These calculated values have been blurred a little, so none is exact.

As for Zn hopping between interstitial positions in ordered ferroelectric hafnium zirconate (q=0), the migration barrier (along [1 0 0]) with approximate r2SCAN comes out at 1.87 eV.
For Hf migration by the interstitial mechanism in ZrO2 (P21/c, monoclinic, charge +4), the upper bound on the migration barrier (in all three dimensions) expected from approximate r2SCAN is about 2.0 eV.
Property: migration barrier (in all three dimensions); system: diffusion of the Ta_Ag-V_Ag complex in fcc metallic silver (remark: The lowest form has the vacancy as far from the guest as the definition allows, so they may repel, and be kept together only by the definition); approximate r2SCAN value: about 1.21 eV.
Next is LaIn₀.₇₅Al₀.₂₅O₃/AgTaO₃ on LaAl₀.₂₅In₀.₇₅O₃(001), where approximate dielectric-dependent hybrid + SOC puts the hole barrier from the first layer into the second at about -0.7 eV.
Approximate HSE06 binding energy (positive if they attract) (v_O(-2) + H_i(-1) → v_O–H_i(-3)) for Hᵢ-V_O in hafnium zirconate (Pc, ordered mixed crystal): 0.9 eV.
Approximate r2SCAN | Bi_Si-Al_Si in c-elemental silicon | lowest energy found relative to the nearest pair (charge 0, 5.45 Å apart) | about 0.21 eV
In the approximate r2SCAN description of diffusion of the Ag_Rh-V_Rh complex in fcc elemental rhodium, the migration barrier (in all three dimensions) is 2.5 eV.
The approximate HSE06 functional places the binding energy (positive if they attract) (between neutral defects) for Sr_Hf-La_Hf in ferroelectric orthorhombic hafnium(IV) oxide (remark: the host may rearrange around La_Hf–Sr_Hf(0)) at about 0.5 eV.
The table lists the approximate r2SCAN top of the highest hop in which the guest moves for Cl migration by the vacancy mechanism in Y2O3 (Ia-3, bixbyite, on O's site, paired with a vacancy of O, charge +1) (remark: At the highest saddle the closed shell isn't the lowest electronic state; If the spin changes on the way, to 2 unpaired electrons, the barrier in r2SCAN could be as low as 2.29 eV) as 1.5 eV.
For Hᵢ-In_Hf in monoclinic hafnium(IV) oxide, the metastable transition level above valence band (-1/-2) at the approximate r2SCAN level of theory is 2.7 eV.
For the Si₀.₅Ge₀.₅/Ge(001) heterojunction with O incorporated interstitially at the interface (1.55 × 10¹⁴ atoms per square centimeter) (remark: the alloy is an ordered stand-in), the shift of the band offsets (Si0.5Ge0.5 less Ge) at the approximate r2SCAN level of theory is about 0.07 eV.
As for HfPt₃ deposited on β-Ga₂O₃ (100) (remark: this method failed its lab check), the hole barrier with approximate r2SCAN with HSE06 band edges comes out at 3.90 eV.
Density functional theory with approximate r2SCAN puts the top of the highest hop in which the guest moves for diffusion of the Be_Al-V_Al complex in θ-aluminum(III) oxide (q=-4) (remark: The guest and the vacancy have formal charges of one sign, so they may repel, and be kept together only by the definition) at 1.31 eV.
Approximate HSE06 (VASP, unrelaxed, k points: 2) | B substituting for Si in plane 2 (site 1, 4 Si neighbors) at the a-Ti₀.₅₀Si₀.₅₀/Si interface, sample 23 | shift of the electron barrier | 0.4 eV
For Nb on Hf's site next to interstitial O in monoclinic HfO2 (P21/c), the approximate HSE06 binding energy (positive if they attract) (between neutral defects) is about 1.4 eV.
As for Mg_Si-Al_Si in 4H-carborundum, the transition level above valence band (-2/-3) with approximate HSE06 comes out at about 1.70 eV.
The predicted unrelaxed work of separation for HfS₂ monolayer/Td-WTe₂, using approximate r2SCAN+rVV10, is 0.39 J/m².
